amorphous Se₄₅Sb₃₈Te₁₇
functional: ML-r²SCAN+rVV10
remark: a learned potential made the glass
formation energy: -0.14 eV/atom

amorphous ZnO–Al₂O₃–Sc₂O₃ (74.2 mol% ZnO, 21.4 mol% Al₂O₃, 4.4 mol% Sc₂O₃)
functional: ML-r²SCAN+rVV10
remark: a learned potential made the glass
formation energy: -2.37 eV/atom

amorphous Zr84Nb16 oxide
functional: ML-r²SCAN+rVV10
remark: a learned potential made the glass
formation energy: -3.52 eV/atom

amorphous P78N11H6Co5 at 2.537 g/cm³
functional: ML-r²SCAN+rVV10
remark: a learned potential made the glass
formation energy: 0.02 eV/atom